Surrogate-model predictions

A N–Co defect pair (N$_{O}$–Co$_{i}$) in wurtzite ZnO (P6$_{3}$mc, #186) was studied in ML-predicted HSE06 hybrid DFT, where its binding energy of the complex for n-type limit, E$_{F}$ = E$_{c}$ (isolated defects minus complex) equals 0.84 eV.